Estimated by a model fitted to DFT

{"formula": "P42/mnm MoO2(100) on I4/mmm Ba2ZnN2(101)", "xc": "estimated r2SCAN+rVV10", "remark": "this method failed a lab check: work of separation", "work of separation [J/m²]": 1.02}
{"formula": "cubic Nb3Sn(110) grown on cubic LaRu2(110)", "xc": "estimated r2SCAN+rVV10", "work of separation [J/m²]": 5.62}
{"formula": "Cmcm CrB(111) on P4/mmm MnPd(110)", "xc": "estimated r2SCAN+rVV10", "work of separation [J/m²]": 3.64}
{"formula": "orthorhombic LaYO3(001) grown on cubic PbSe(110)", "xc": "estimated r2SCAN+rVV10", "work of separation [J/m²]": 1.11}